Surrogate-model predictions

| compound | functional | remark | result |
|---|---|---|---|
| hexagonal Cd(0001) on top of tetragonal Sn(100) | ML-predicted r²SCAN+rVV10 | - | separation work 0.88 J/m^2 |
| cubic ScNi₂(111) on top of tetragonal CoPt(001) | ML-predicted r²SCAN+rVV10 | - | separation work 4.45 J/m^2 |
| tetragonal NbAs(001) on top of cubic ZrRu(100) | ML-predicted r²SCAN+rVV10 | - | separation work 4.72 J/m^2 |
| interface between Ce(111) and Pb-ended tetragonal perovskite-type PbTiO₃(100) | ML-predicted r²SCAN+rVV10 | this method failed a lab check: a work of adhesion's change between two substrates | ideal work of separation (W_sep) 1.41 J/m^2 |
| F-43m NbRuSb(110) on Fm-3m CsF(100) | ML-predicted r²SCAN+rVV10 | - | separation work 0.86 J/m^2 |
| orthorhombic Cu₂CdSiSe₄(110) on top of monoclinic Ba₃As₁₄(010) | ML-predicted r²SCAN+rVV10 | - | separation work 0.56 J/m^2 |
| monoclinic ZnWO₄(110) on top of tetragonal SrWO₄(101) | ML-predicted r²SCAN+rVV10 | - | separation work 0.66 J/m^2 |
| orthorhombic PdSi(011) on top of hexagonal MoC(101̄0) | ML-predicted r²SCAN+rVV10 | - | separation work 2.59 J/m^2 |